Surrogate-model predictions

## tetragonal Zr3Ge(100)/cubic ZnS(100)
estimated r²SCAN+rVV10 results
remark: this method failed a lab check: work of separation
interfacial work of separation: 2.4 J/m^2

## L10 NbIr(100)/cubic Mo3Si(110)
estimated r²SCAN+rVV10 results
interfacial work of separation: 5.9 J/m^2

## Fm-3m Ar(100) on Cmcm Ca3VN3(100)
estimated r²SCAN+rVV10 results
interfacial work of separation: 0.2 J/m^2

## orthorhombic Ti3B4(001)/tetragonal TiSb2(110)
estimated r²SCAN+rVV10 results
interfacial work of separation: 2.5 J/m^2

## Cmcm BaPd(111) on Cmcm HfGe2(001)
estimated r²SCAN+rVV10 results
interfacial work of separation: 1.7 J/m^2

## Ni2Si(100) (Co2Si structure)/CoAl(110) interface
estimated r²SCAN+rVV10 results
remark: this method has passed no lab check, and failed one on pairs that react
interfacial work of separation: 3.8 J/m^2

## tetragonal YPO4(110)/orthorhombic Ca2Ge(100)
estimated r²SCAN+rVV10 results
interfacial work of separation: 0.7 J/m^2

## monoclinic MoO2(010)/cubic SrMg(100)
estimated r²SCAN+rVV10 results
interfacial work of separation: 2.2 J/m^2

## L21 Co2FeAl(110)/cubic Cu3TaSe4(110)
estimated r²SCAN+rVV10 results
remark: this method failed a lab check: work of separation
interfacial work of separation: 1.3 J/m^2

## orthorhombic Nb5B6(010)/hexagonal TaB2(10-11)
estimated r²SCAN+rVV10 results
interfacial work of separation: 4 J/m^2

## Co-terminated CoSi(111) (FeSi structure)/Ga(010) interface
estimated r²SCAN+rVV10 results
remark: this method has passed no lab check, and failed one on pairs that react
interfacial work of separation: 2.5 J/m^2

## cubic LaMg(110)/cubic TiN(100)
estimated r²SCAN+rVV10 results
interfacial work of separation: 1.6 J/m^2

## tetragonal Mo3B2(110)/fcc Rh(110)
estimated r²SCAN+rVV10 results
interfacial work of separation: 5.7 J/m^2

## tetragonal NbP(001)/monoclinic Zn3Mo2O9(001)
estimated r²SCAN+rVV10 results
remark: this method failed a lab check: work of separation
interfacial work of separation: 2.5 J/m^2

## I41/amd Sn(110) on C2/m Al2O3(100)
estimated r²SCAN+rVV10 results
remark: this method failed a lab check: work of separation
interfacial work of separation: 0.3 J/m^2

## tetragonal YSi2(101)/cubic Xe(111)
estimated r²SCAN+rVV10 results
remark: this method failed a lab check: work of separation
interfacial work of separation: 0.2 J/m^2

## tetragonal TaP(103)/fcc Pd(100)
estimated r²SCAN+rVV10 results
interfacial work of separation: 3.8 J/m^2

## tetragonal Ti2N(110)/orthorhombic Mo2C(101)
estimated r²SCAN+rVV10 results
interfacial work of separation: 6 J/m^2

## KBr(001) (rock salt structure)/Co(0001) interface
estimated r²SCAN+rVV10 results
remark: this method failed a lab check: a work of adhesion's change between two substrates
interfacial work of separation: 0.4 J/m^2

## cubic MgSe(100)/cubic SrSe(100)
estimated r²SCAN+rVV10 results
interfacial work of separation: 0.4 J/m^2

## tetragonal Ni3P(101)/orthorhombic Cu3Ge(001)
estimated r²SCAN+rVV10 results
interfacial work of separation: 2.6 J/m^2

## cubic LaZn(110)/rhombohedral ZnSnF6(01-12)
estimated r²SCAN+rVV10 results
remark: this method failed a lab check: work of separation
interfacial work of separation: 3.5 J/m^2

## cubic HfW2(111)/cubic ZnS(110)
estimated r²SCAN+rVV10 results
remark: this method failed a lab check: work of separation
interfacial work of separation: 2.7 J/m^2

## rhombohedral BaTiO3(11-20)/cubic InP(100)
estimated r²SCAN+rVV10 results
interfacial work of separation: 0.8 J/m^2

## tetragonal SrGa4(112)/orthorhombic Sr3P4(100)
estimated r²SCAN+rVV10 results
remark: this method failed a lab check: work of separation
interfacial work of separation: 1 J/m^2

## orthorhombic Pd7Se4(110)/bcc Nb(110)
estimated r²SCAN+rVV10 results
interfacial work of separation: 3.9 J/m^2

## Fm-3m Fe3Si(110) on Pm-3m TlCl(110)
estimated r²SCAN+rVV10 results
remark: this method failed a lab check: work of separation
interfacial work of separation: 0.9 J/m^2

## monoclinic Ta2Se3(10-1)/orthorhombic KO(010)
estimated r²SCAN+rVV10 results
remark: this method failed a lab check: work of separation
interfacial work of separation: 0.4 J/m^2

## cubic SrSe(100)/tetragonal ZnF2(100)
estimated r²SCAN+rVV10 results
interfacial work of separation: 0.6 J/m^2

## Pb(111) on C(110) (diamond structure)
estimated r²SCAN+rVV10 results
remark: this method failed its lab check
interfacial work of separation: 2.1 J/m^2

## tetragonal TaP(001)/tetragonal ZrH2(112)
estimated r²SCAN+rVV10 results
interfacial work of separation: 4.1 J/m^2

## orthorhombic LaOS(111)/trigonal SnS2(0001)
estimated r²SCAN+rVV10 results
interfacial work of separation: 0.5 J/m^2